Estimates, from a fitted model

Columns: ML-estimated formation enthalpy [eV/atom]; ML-estimated bulk modulus K [GPa]; ML-estimated Young's modulus [GPa]
Cu$_{2}$S$_{5}$ -0.11 52 62
SrK$_{2}$ 0.03 5.2 4.5
GdCu$_{4}$ -0.16 100 100
TbOF -4.2 140 180
F$_{6}$SSr -2.5 33.9 39
NaYCl$_{4}$ -2.4 21.0 23
NdIO -3.0 39.0 56
SrAlNi$_{4}$ -0.31 114 130